Machine-learning estimates, not calculations

Formula, Functional, Remark, Result
Fm-3m CdF2(110) on Pnma LaGaO3(100), ML-predicted r²SCAN+rVV10, -, separation work 1.7 J/m²
film of L12 HfIr3(100) on A15 Cr3Si(100), ML-predicted r²SCAN+rVV10, -, separation work 5.5 J/m²
film of fcc Au(100) on cubic SrO(100), ML-predicted r²SCAN+rVV10, this method failed a lab check: work of separation, separation work 0.9 J/m²
film of cubic FeSi(110) on cubic PbTe(100), ML-predicted r²SCAN+rVV10, -, separation work 1.2 J/m²
Zn(0001) on a NaF(110) substrate, ML-predicted r²SCAN+rVV10, this method failed a lab check: a work of adhesion's change between two substrates, ideal work of separation (W_sep) 0.5 J/m²
film of cubic Ca(111) on L21 Co2MnAl(110), ML-predicted r²SCAN+rVV10, -, separation work 2.2 J/m²
Pb(111) on a MoC(10−11) substrate, ML-predicted r²SCAN+rVV10, "this method has passed no lab check, and failed one on pairs that react", ideal work of separation (W_sep) 1.8 J/m²
Sb(0001) on a NaTaO3(010) substrate, ML-predicted r²SCAN+rVV10, this method failed a lab check: a work of adhesion's change between two substrates, ideal work of separation (W_sep) 0.3 J/m²
film of trigonal Sb2Te(0001) on orthorhombic GaO2H(100), ML-predicted r²SCAN+rVV10, this method failed a lab check: work of separation, separation work 0.2 J/m²
film of tetragonal Mo5Ge3(101) on rhombohedral MoS2(0001), ML-predicted r²SCAN+rVV10, this method failed a lab check: work of separation, separation work 1 J/m²
film of orthorhombic CaCl2(010) on monoclinic Al2Ge2O7(11-1), ML-predicted r²SCAN+rVV10, -, separation work 0.6 J/m²
film of bcc Cs(110) on cubic ZrO2(110), ML-predicted r²SCAN+rVV10, this method failed a lab check: work of separation, separation work 0.5 J/m²